Machine-learning estimates, not calculations

corundum (Al2O3), Li_i defect paired with the K_Al substitutional defect at nearest-neighbour distance
functional: ML-predicted HSE06
binding energy for K_Al(0) + Li_i(+1) → K_Al–Li_i(+1): 0.72 eV

4H-SiC, first-neighbour pair formed by an extra Cr atom between lattice sites and Ga occupying one Si site
functional: ML-estimated HSE06
pair binding energy (Ga_Si(-1) + Cr_i(0) → Ga_Si–Cr_i(-1)): 0.21 eV

polar orthorhombic HfO2, substitutional lithium on the hafnium sublattice paired with lutetium replacing a hafnium atom
functional: ML-estimated HSE06
remark: shallow levels aren't counted
energy of the 0/-1 transition above the valence band top: 1.08 eV